These calculated values have been blurred a little, so none is exact

At the approximate HSE06 level, the Y-on-Zr substitution in the first coordination shell of Mg substituting for Zr in monoclinic ZrO2 (P21/c) (remark: the host may rearrange around Mg_Zr–Y_Zr(+2); the host may rearrange around Mg_Zr–Y_Zr(+1)) shows a ε(+2/+1) − E_V of 0.54 eV. At the approximate HSE06 level, the N_O substitutional defect and Mg on the Al sublattice on neighbouring sites in rhombohedral LaAlO3 (remark: Mg_Al–N_O(+1) has rearranged away from the named sites; the host may rearrange around Mg_Al–N_O(+1)) shows a E_C − ε(+1/-1) of 3.35 eV. According to approximate HSE06, F at a site normally held by O as a nearest neighbour of the C_O substitutional defect in alpha-Al2O3 (R-3c) (remark: C_O–F_O(+7) has rearranged away from the named sites; C_O–F_O(+7) may not be converged; C_O(+6) may not be converged) has a complex binding energy, C_O(+6) + F_O(+1) → C_O–F_O(+7) of -1.86 eV. According to approximate HSE06, a F interstitial beside La replacing a Ca atom in fluorite CaF2 has an energy released by the reaction La_Ca(+1) + F_i(0) → La_Ca–F_i(+1) of 0.37 eV. At the approximate HSE06 level, Na in place of one Mg atom beside a Ga atom occupying a Mg site in MgO (Fm-3m) shows a E(0/-2) − E_VBM of 6.49 eV. According to approximate HSE06, a Ge_Ga substitution next to S replacing a N atom in wurtzite GaN has a binding energy in the neutral charge state of -0.72 eV. According to approximate HSE06, a complex of Sn in place of one Hf atom and an extra, interstitial H atom in baddeleyite-type HfO2 has a binding energy (positive if they attract) (Sn_Hf(0) + H_i(-1) → Sn_Hf–H_i(-1)) of 0.02 eV. At the approximate HSE06 level, Al on Si's site next to a vacancy of Si in 4H-SiC (P63mc) (remark: Al_Si–v_Si(-1) can rearrange into a lower defect; Al_Si–v_Si can rearrange into a lower defect) shows a ε(-1/-2) − E_V of 2.05 eV. According to approximate HSE06, a complex of a N atom occupying an O site and a Zn_Ga substitution in monoclinic Ga2O3 has a neutral-state association energy of 0.84 eV. At the approximate HSE06 level, Ge on Si's site in beta-Si3N4 shows a 0/-2 thermodynamic level below the CBM of 1.17 eV. According to approximate HSE06, a S atom occupying an O site next to a Cu interstitial in alpha-quartz SiO2 has a neutral-state association energy of 0.21 eV. At the approximate HSE06 level, a N_i interstitial in wurtzite AlN shows a transition level above valence band (-1/-3) of 4.87 eV.